# Approximate values from a learned model (not simulated directly)

Crystal, Space group, System, Method, Half the trace of the surface stress tensor (tensile positive) [N/m]
PdFeSbO6, P42nm, (110) surface, ML-r2SCAN+U, 1.21
hexagonal SrLa2(0001) slab, P63/mmc, -, ML-DFT-r2SCAN, 0.32
orthorhombic LuMg2NbO6(131) slab, Cmcm, -, ML-DFT-r2SCAN, 1.17
orthorhombic Ba4InAs3Te(201) slab, Cmmm, -, ML-r2SCAN+rVV10, 0.38
Al4GeTe4, Pa-3, (111) surface, ML-DFT-r2SCAN, 0.38
Ti3YN, Pm-3m, (111) surface, ML-DFT-r2SCAN, 0.70
monoclinic Sc2Ti2N3(20-1) slab, C2/m, -, ML-DFT-r2SCAN, 1.33
tetragonal CuMn3As2Te2(114) slab, P-4m2, -, ML-r2SCAN+rVV10, 0.35
triclinic KInSiTe2O8(01-1) slab, P-1, -, ML-DFT-r2SCAN, 0.17
monoclinic ZrMoC(011) slab, Pm, -, ML-DFT-r2SCAN, 1.74
rhombohedral Ni2GaAlS5(11-20) slab, R3m, -, ML-r2SCAN+rVV10, 0.76
tetragonal Sr3Nb2O7(001) slab, I4/mmm, -, ML-DFT-r2SCAN, 1.05
cubic La2SeS(100) slab, P-43m, -, ML-r2SCAN+rVV10, 0.95
orthorhombic LaPdLi3(023) slab, Cmcm, -, ML-DFT-r2SCAN, 0.36
AgInSe2, I-42d, (110) surface, ML-DFT-r2SCAN, 0.50
Cs3SbSe3, P213, (100) surface, ML-r2SCAN+rVV10, 0.13